Estimated by a model fitted to DFT

Task: estimate the surrogate HSE06 result for the Re_Al-V_O associate in alpha-Al2O3.
Answer: binding energy (positive if they attract) (Re_Al(+1) + v_O(+1) → Re_Al–v_O(+2)) 0.71 eV

Task: estimate the estimated HSE06 result for F on O's site next to Se on O's site in monoclinic HfO2 in P21/c.
Answer: binding energy (positive if they attract) (F_O(+1) + Se_O(+2) → F_O–Se_O(+3)) -0.13 eV

Task: estimate the surrogate HSE06 result for the Li_i-Ni_i associate in wurtzite GaN in No. 186.
Answer: binding energy (positive if they attract) (between neutral defects) 0.22 eV

Q: What does surrogate HSE06 give for the F_O-Te_O associate in β-Ga2O3?
A: The binding energy (positive if they attract) (between neutral defects) is 0.3 eV.

Task: estimate the estimated HSE06 result for the C_O-Cu_In associate in cubic In2O3.
Answer: binding energy (positive if they attract) (C_O(+6) + Cu_In(-1) → C_O–Cu_In(+5)) 4.12 eV

Q: What does surrogate HSE06 give for the Pd_Si-Ti_Si associate in 4H-CSi in No. 186?
A: The binding energy (positive if they attract) (between neutral defects) is 0.14 eV.

Task: estimate the ML-estimated HSE06 result for the Ge_Si-Ni_i associate in diamond cubic Si.
Answer: binding energy (positive if they attract) (Ge_Si(0) + Ni_i(0) → Ge_Si–Ni_i(0)) -0.07 eV